Machine-learning estimates, not calculations

We ran surrogate r2SCAN on the Cu_C-V_C pair [+2] in SiC (4H) and found that its rate-limiting migration barrier is 4.4 eV.
We ran ML-estimated HSE06 on C on the Al site next to Cd on the Al site in α-Al2O3 and found that its pair binding energy for a Fermi level at mid-gap is 0.96 eV.
We ran surrogate HSE06 on the Co_i-Li_i pair in diamond cubic Si (Fd-3m) and found that its binding energy (positive if they attract) (Co_i(0) + Li_i(+1) + e⁻ → Co_i–Li_i(0)) is 0.27 eV.
When a F_O substitution next to Fe at a Hf site in polar orthorhombic HfO2 is calculated with ML-predicted HSE06, the binding energy of the neutral pair is 4.73 eV.
When the 1NN complex of the N_O substitutional defect with a single W atom replacing Zr in monoclinic ZrO2 is calculated with ML-HSE06 (remark: shallow levels aren't counted), the thermodynamic charge transition level (+7/+6) from the valence band is 0.54 eV.
We ran estimated HSE06 on an interstitial K atom paired with the N interstitial at nearest-neighbour distance in wurtzite GaN and found that its pair binding energy at total charge 0 is 1.2 eV.
We ran ML-estimated HSE06 on Li on Al's site next to interstitial N in wurtzite AlN (P63mc) and found that its pair binding energy (Li_Al(-1) + N_i(+1) → Li_Al–N_i(0)) is 2.55 eV.
We ran estimated HSE06 on the Se_O substitutional defect and the F interstitial side by side in wurtzite BeO (remark: shallow levels aren't counted) and found that its energy of the -1/-3 transition above the valence band top is 8.64 eV.